Estimates, from a fitted model

# ML-estimated band gap [eV]; ML-estimated volume per atom [Å^3]; ML-estimated Debye temperature [K]; ML-estimated highest optical phonon frequency [cm⁻¹]
Ba₀.₉₂Eu₀.₀₈S = 2.76, 32.0, 233, 209
Hg₃As₀.₉₈P₀.₀₂S₄Br (space group No. 186) = 2.43, 24.6, 159, 418
InGeAsSe = 0.81, 25.6, 199, 273
LaCuTe₀.₈₅V₀.₁₅O = 1.46, 19.44, 243, 445
Nb₂Tl₃LiSe₁₂ (space group No. 14) = 1.14, 26.8, 160, 362
La₈Ge₂S₁₅ = 2.59, 24.3, 288, 369
Ag15Sb2P3Se9S6 = 1.81, 22.6, 134, 437
BaTiN₂ = 1.64, 16.19, 381, 796